{"formula": "NbCr2 contact on GaP(001)", "xc": "ML-DFT-r2SCAN", "γ_int [J/m2]": 0.4}
{"formula": "monoclinic AsH4Mg(HCS2)Cl2", "sg": "C2/c", "xc": "ML-r2SCAN+U+rVV10", "effective mass of electrons [m₀]": 1.3}
{"formula": "ScAu contact on GaP(001)", "xc": "ML-DFT-r2SCAN", "γ_int [J/m2]": -0.1}
{"formula": "orthorhombic Zr3NiSb7", "sg": "Pnma", "case": "(201) surface plane", "xc": "ML-RPBE", "RPBE-calculated nitrogen adsorption energy ΔE_N* [eV]": -0.1}
{"formula": "monoclinic ThZr3Se4S4", "sg": "P21", "xc": "ML-r2SCAN+rVV10", "hole effective mass [m₀]": 0.7}
{"formula": "rhombohedral LiAlO2", "sg": "R-3m", "xc": "ML-DFT-r2SCAN", "electronic contribution to the dielectric constant": 2.9}
{"formula": "amorphous Na44Te56", "xc": "ML-r2SCAN with HSE06's shift", "remark": "a learned potential made the glass; this method failed a lab check", "estimated band gap energy by the Tauc method [eV]": 1.3}
{"formula": "hexagonal Cu", "sg": "P63/mmc", "case": "dilute solid solution of molybdenum", "xc": "ML-DFT-r2SCAN", "impurity solution energy relative to its pure element [eV]": 2.0}
{"formula": "triclinic NaLi5Ni6V5SbO24", "sg": "P1", "xc": "ML-DFT-PBEsol", "shear modulus [GPa]": 47}
{"formula": "TaGe2 contact on O-terminated diamond(110)", "xc": "ML-DFT-r2SCAN", "γ_int [J/m2]": -0.9}
{"formula": "rhombohedral Ti3MoNi", "sg": "R-3m", "xc": "ML-DFT-r2SCAN", "plasma energy [eV]": 2.9}
{"formula": "trigonal Hf2N2Se", "sg": "P-3m1", "xc": "ML-DFT-r2SCAN", "ε∞ (r2SCAN)": 9}
{"formula": "ML arsenene on an Ag(100) electrode", "xc": "ML-r2SCAN+rVV10 with HSE06 band edges", "remark": "this method failed a lab check", "Ec − EF at the interface [eV]": 0.5}
{"formula": "YInO3/AgTaO3, coherently strained to (001)-oriented SrSnO3", "xc": "an ML model of a dielectric-dependent hybrid + spin-orbit coupling", "remark": "this method failed a lab check", "valence band step from AgTaO3 to YInO3 [eV]": -0.5}
{"formula": "monoclinic KBa4Mn6TlGe7", "sg": "Cm", "xc": "ML-DFT-r2SCAN", "plasma energy [eV]": 1.0}
{"formula": "amorphous Sb22As14Ge5S59", "xc": "ML-DFT-HSE06", "remark": "a learned potential made the glass", "estimated Eg excluding tail states [eV]": 2.5}
{"formula": "EuSmO2Te", "sg": "P3m1", "xc": "ML-DFT-HSE06", "remark": "4f levels left out", "estimated band gap Eg [eV]": 0.1}
{"formula": "rhombohedral AgFeO2", "sg": "R-3m", "case": "Va(Ag) migration, ion charge: 1, path: the easiest", "xc": "ML-r2SCAN on a learned potential's paths", "diffusion energy barrier [eV]": 0.5}
{"formula": "monoclinic BaTiO3", "sg": "P21/m", "case": "(001) surface plane, from the bulk band edges", "xc": "ML-DFT-HSE06", "ionisation energy [eV]": 6.4}
{"formula": "ZnSi4O9", "sg": "P-6c2", "xc": "ML-DFT-r2SCAN", "estimated band gap Eg [eV]": 4.9}
{"formula": "monoclinic Cr2CoCu29Ge4", "sg": "C2/m", "xc": "ML-DFT-r2SCAN", "estimated band gap Eg [eV]": 0.0}
{"formula": "orthorhombic Ta2VO7", "sg": "Pnna", "xc": "ML-r2SCAN+U+rVV10", "effective mass of electrons [m₀]": 2.5}
{"formula": "Pm-3m TiIr3(111) on P6/mmm TaB2(0001), fit 3", "xc": "ML-r2SCAN+rVV10", "remark": "this method failed a lab check", "work of separation [J/m2]": 6.1}
{"formula": "orthorhombic SbAsS3", "sg": "Cmc21", "xc": "ML-evGW0", "estimated band gap Eg [eV]": 1.6}
{"formula": "amorphous silver-germanium-silicon-tellurium (15 at.% Ag, 7 at.% Ge, 14 at.% Si and 64 at.% Te)", "xc": "ML-r2SCAN+rVV10", "remark": "a learned potential made the glass", "density [g/cm3]": 5.7}
{"formula": "Tl2Te2O5", "sg": "Cm", "xc": "ML-DFT-HSE06", "estimated band gap Eg [eV]": 3.3}
{"formula": "CaInP12ON21", "sg": "P21/m", "xc": "ML-r2SCAN+rVV10", "formation energy from the elements [eV atom⁻¹]": -0.7}
{"formula": "rhombohedral Ge2PoSSe", "sg": "R-3m", "xc": "ML-r2SCAN+rVV10", "formation energy from the elements [eV atom⁻¹]": -0.1}
{"formula": "SrAgF6", "sg": "P-1", "xc": "ML-DFT-r2SCAN", "formation energy from the elements [eV atom⁻¹]": -2.2}
{"formula": "amorphous Si0.658N0.342:H (24 at.% H, ρ = 2.555 g/cm³)", "xc": "ML-DFT-r2SCAN", "remark": "a learned potential made the glass", "zero-frequency dielectric constant": 11}
{"formula": "monoclinic AuGeAs", "sg": "C2", "case": "Se(As), under the most favorable growth conditions for the defect", "xc": "ML-r2SCAN with HSE06 band edges", "remark": "further charges may be stable", "defect formation enthalpy with the Fermi energy at midgap [eV]": 0.4}
{"formula": "Au3Cu contact on Ge(110)", "xc": "ML-r2SCAN with HSE06 band edges", "remark": "this method failed a lab check", "Ec − EF at the interface [eV]": 0.6}